Predictions of a model fitted to DFT for materials that may not exist (not first-principles results).

Calculations on melt-quenched amorphous Si0.7Sc0.14Ti0.11Ta0.05OxNy (N/(N+O) = 0.31) with ML-DFT-r2SCAN (remark: a learned potential made the glass) yield a formation energy of -2.38 eV/atom.
With ML-DFT-r2SCAN, we obtain for melt-quenched amorphous Al0.66Si0.29Ti0.05O1.67 (remark: a learned potential made the glass) a formation energy of -3.06 eV/atom.
Calculations on melt-quenched amorphous Ga4Ge20Sb9Te67 with ML-r2SCAN+D3 (remark: a learned potential made the glass) yield a formation energy of 0.02 eV/atom.
With ML-r2SCAN+D3, we obtain for melt-quenched amorphous Ge9P7Se84 (remark: a learned potential made the glass) a formation energy of -0.02 eV/atom.
With ML-DFT-r2SCAN, we obtain for amorphous Ga70Sr30 oxide (remark: a learned potential made the glass) a formation energy of -2.50 eV/atom.
With ML-r2SCAN+D3, we obtain for melt-quenched amorphous Ge17Sb5Se78 (remark: a learned potential made the glass) a formation energy of -0.08 eV/atom.
Calculations on melt-quenched amorphous Ga11Mg19Se10Te60 with ML-r2SCAN+D3 (remark: a learned potential made the glass) yield a formation energy of -0.37 eV/atom.
With ML-DFT-r2SCAN, we obtain for melt-quenched amorphous Ge0.94Ti0.06OxNy (N/(N+O) = 0.21) (remark: a learned potential made the glass) a formation energy of -1.78 eV/atom.